Predictions of a model fitted to DFT for real and hypothetical materials:

crystal & symmetry & case & functional & remark & result \\
\hline
Rb₂Zr(AsO₄)₂(0001) surface & P3̄ & from the bulk band edges & ML-r2SCAN meta-GGA & - & IP 5.90 eV \\
AgAlSe₂ & I4̄2d & Ti substitutional on Al & ML-HSE06 hybrid DFT & further charges may be stable & transition level ε(+/0) measured from the VBM 0.78 eV \\
Ir₃Sb₇(211) surface & Im3̄m & - & ML-DFT-LDA & - & work function φ 4.74 eV \\
HfB₂/ZnS(001) Schottky junction & - & - & ML-r2SCAN meta-GGA & - & interface energy per unit area 0.90 J m⁻² \\
Pt₃Sn(111)–single-layer arsenene interface & - & - & ML-r2SCAN+rVV10 & - & unrelaxed interfacial cleavage energy 1.51 J m⁻² \\
amorphous magnesium silicon tantalum oxynitride (Mg₀.₅₈Si₀.₃₆Ta₀.₀₆O₀.₈₈₃N₀.₃₇₈) & - & - & an ML model of a learned potential & - & specific mass 3.35 g/cm3 \\
La6SnO12 & P-1 & (-121) surface & ML-r2SCAN meta-GGA & - & DFT-r2SCAN OH adsorption energy 0.49 eV \\
Cd₄TiN₄ & Cmcm & temperature: 300 & ML-r2SCAN meta-GGA & - & isotope-pure κph at T = 300 K, averaged over directions (BTE, r2SCAN) 3.4 W m-1 K-1 \\
amorphous Si₀.₄₁Y₀.₂₇B₀.₂₆Al₀.₀₆O₁.₇₁ & - & - & ML-r2SCAN meta-GGA & a learned potential made the glass & εs 7.6 \\
In0.8125Ga0.1875As/Al0.875Ga0.125As0.0625Sb0.9375 on InP(001) & - & - & ML-HSE06 + SOC & this method failed a lab check & conduction band offset ΔEc (positive if lower in the first layer) 1.02 eV \\
Mn3ZnFe2Co4Sn & Immm & (010) surface & ML-r2SCAN meta-GGA & - & work function φ 4.50 eV \\
Zn₂TeS & P3m1 & Te–Zn antisite pair, charge: 0 & ML-r2SCAN+rVV10 & - & formation energy of a close antisite pair 4.35 eV \\